Estimates for ideal, clean interfaces

Calculations on YGa2 (10-11)/TaO2 (100) with ML-predicted r2SCAN+rVV10 yield an interfacial work of separation of 1.25 J/m^2.
With ML-predicted r2SCAN+rVV10, we obtain for P-6m2 WN(10-12) on Pnma Sb2S3(100) (remark: this method failed a lab check: work of separation) an interfacial work of separation of 2.4 J/m^2.
Calculations on I4/mcm CoSn2(110) on Fm-3m NaI(100) with ML-predicted r2SCAN+rVV10 (remark: this method failed a lab check: work of separation) yield an interfacial work of separation of 0.31 J/m^2.
With ML-predicted r2SCAN+rVV10, we obtain for Pd4Se (100)/FePt (001) an interfacial work of separation of 4.22 J/m^2.
Calculations on Ti3O (10-10)/TaB2 (0001) with ML-predicted r2SCAN+rVV10 yield an interfacial work of separation of 4.59 J/m^2.
Calculations on TiSi (001)/BaMoO4 (101) with ML-predicted r2SCAN+rVV10 (remark: this method failed a lab check: work of separation) yield an interfacial work of separation of 0.99 J/m^2.
With ML-predicted r2SCAN+rVV10, we obtain for IrO2 (100)/rhombohedral LaAlO3 (01-12) (remark: this method failed a lab check: work of separation) an interfacial work of separation of 1.45 J/m^2.
With ML-predicted r2SCAN+rVV10, we obtain for Ge (111)/KHoS2 (0001) an interfacial work of separation of 0.33 J/m^2.
Calculations on ferroelectric orthorhombic ZrO2 (110)/InGaAs2 (100) [zincblende (110)] with ML-predicted r2SCAN+rVV10 yield an interfacial work of separation of 0.78 J/m^2.
Calculations on Fm-3m Al(111) on Fm-3m RbCl(100) with ML-predicted r2SCAN+rVV10 (remark: this method failed a lab check: work of separation) yield an interfacial work of separation of 0.27 J/m^2.
Calculations on YMg (100)/SnO (001) with ML-predicted r2SCAN+rVV10 (remark: this method failed a lab check: work of separation) yield an interfacial work of separation of 1.03 J/m^2.
Calculations on Pt (111)/BeTe (110) with ML-predicted r2SCAN+rVV10 (remark: this method failed a lab check: work of separation) yield an interfacial work of separation of 1.98 J/m^2.